AgPH2Se4 [P1, No. 1] by ML-HSE06, on the structure from r²SCAN+rVV10 → electronic permittivity in HSE06 5.56
Li2Ba2O3 [I4/mmm] by ML-r2SCAN → electronic permittivity by r2SCAN 3.83
Cr3Sn5O12F [P2_1, No. 4] by ML-r²SCAN+U and HSE06 → electronic permittivity 4.83
calcium polonide [F-43m, No. 216] by ML-r2SCAN → electronic permittivity 4.37
CdHo2Te4 [Fd-3m, No. 227] by ML-r²SCAN and r²SCAN+rVV10 → electronic permittivity 8.1
Li2Mn2F7 [P-1] by ML-HSE06 → electronic permittivity 2.36
Mg3ZnIn8S16 [P2/m] by ML-r2SCAN → electronic permittivity by r2SCAN 6.36
AlLaH6 [C2, No. 5] by ML-r2SCAN → electronic permittivity 5.52
TiSi2N4 [P2_1/m, No. 11] by ML-r2SCAN → electronic permittivity by r2SCAN 5.49
TiHfCrO7 [P-1, No. 2] by ML-HSE06 → electronic permittivity 4.01
CdNiPd2F8 [P21212] by ML-HSE06 → electronic permittivity 2.84
K4LiC2N7 [I4/mmm, No. 139] by ML-r2SCAN → electronic permittivity 2.74
EuSi2BO7 [C2221] by ML-PBE0 → electronic permittivity 2.88
Al4Sb3P [P-43m, No. 215] by ML-HSE06 → electronic permittivity 9.5
AlMgLa3O7 [P6_3, No. 173] by ML-r2SCAN → electronic permittivity by r2SCAN 3.91
Be3HgO4 [Cm, No. 8] by ML-HSEsol → electronic permittivity 3.95